A neutral nitrogen-site vacancy (VN) in rhombohedral scandium hafnium nitride Sc3Hf5N8 in R-3m, No. 166 was studied in ML-r2SCAN, where its change in total cell magnetization due to one vacancy equals -0.001 μ_B. CrTlTeO4 in R-3c was studied in ML-r2SCAN, where its lattice vibrational free energy at 100 K equals 54.6 meV per atom. orthorhombic iron molybdenum oxide Fe2MoO6 in Pbcn, No. 60 was studied in ML-r²SCAN+U shifted to the HSE06 gap, where its coefficient of direct absorption for 589 nm light equals 0.0 per μm. monoclinic titanium iridium ruthenium telluride Ti2IrRuTe6 in P2, No. 3 was studied in ML-r2SCAN, where its modulus of the electron spin polarization P(E_F) equals 5.3 %. tetragonal magnesium zinc ruthenium oxide Mg2Zn4Ru3O12 in I4/mmm, No. 139 was studied in ML-r2SCAN, where its magnetization M equals 0.029 μB/atom. Within ML-r2SCAN, a neutral nitrogen-site vacancy (VN) in cubic titanium magnesium nitride Ti3MgN in Pm-3m, No. 221 is found to have a change in total cell magnetization due to one vacancy of 0.004 μ_B. Within ML-HSE06, trigonal Ge2ScMn2FeO9 in P-3c1, No. 165 is found to have a lowest energy among non-FM spin configurations, referenced to FM of -88 meV per magnetic atom. Within ML-r²SCAN+U, trigonal barium indium mercury oxide BaInHg2O8 in P-3, No. 147 is found to have an elastic tensor component C12 of 44 GPa. Within ML-r2SCAN, orthorhombic Sr2Si5N8 in Pmn21, No. 31 is found to have a max. thickness-shear k² of 0.1 %. Within ML-r²SCAN+U, monoclinic yttrium molybdenum oxide Y2MoO6 in C2, No. 5 is found to have a ΔE to next CB (same spin) of 0.02 eV. Within ML-r²SCAN + spin-orbit coupling, monoclinic Li2Se2O3 in P21/c, No. 14 is found to have a spin splitting Δ_CB of 0.0 meV. rhombohedral iridium indium boride Ir6In5B2 in R-3m, No. 166 was studied in ML-r2SCAN, where its DOS at E_F with SOC equals 0.307 per eV per atom.